Output of a DFT surrogate for real and hypothetical materials (not calculations):

amorphous Si51Ta28Te21 oxynitride with 35% N was studied in ML-r²SCAN+rVV10 (remark: a learned potential made the glass), where its Young's modulus of elasticity equals 100 GPa.